{"formula": "MnRhAl2", "sg": "C2/c", "xc": "ML-r2SCAN", "Drude plasma energy ħΩ_p [eV]": 3.20}
{"formula": "Ag3GeTl", "sg": "Imma", "xc": "ML-r2SCAN", "Drude plasma energy ħΩ_p [eV]": 4.60}
{"formula": "Na3Os4O12", "sg": "Im-3", "xc": "ML-r2SCAN+rVV10", "Drude plasma energy ħΩ_p [eV]": 2.53}
{"formula": "CrZrPdSn", "sg": "P4mm", "xc": "ML-r2SCAN", "Drude plasma energy ħΩ_p [eV]": 3.54}